Rough figures, taken from calculations and perturbed at random.

With approximate r²SCAN with HSE06 band edges, the hole barrier for NbIr on AlGaN2(0001) (remark: this method failed its lab check) is about 2.28 eV.
What does approximate r²SCAN+rVV10 with HSE06 band edges give for the hole barrier of R-3m PtCoO2(01-12) on P3121 Te(10-10) (remark: this method failed a lab check: a barrier's change between two metals on one substrate)? about -0.11 eV.
Going by approximate r²SCAN+rVV10 with HSE06 band edges, the hole barrier for monolayer MoS2 on Rh(111) (remark: this method failed a lab check: a barrier's change between two contacts, against spectra) should be about 1.3 eV.
Density functional theory with approximate r²SCAN with HSE06 band edges puts the hole barrier for Nb on SiGe(001) at about 0.48 eV.
